Estimates, from a fitted model

For each compound: ML-estimated Debye temperature θ_D [K]; ML-estimated bulk modulus [GPa]; ML-estimated indentation hardness [GPa]; ML-estimated mean atomic volume [Å³]; ML-estimated isotropic shear modulus [GPa]
HfCoO 420 215 12 12.1 110
Mn2Ta3N 359 269 14 13.4 120
Mn2V5As 456 161 8 13.3 80
Ti6Ni6C 428 183 9 13.0 74
Yb3Zn3Cu15Sn 294 113 5.5 14.3 46
Lu0.6Tb0.4VO4 408 136 7.1 13.2 53
MnFe2S 376 130 5.2 12.5 63
NiSiRh2 353 233 5.5 12.5 80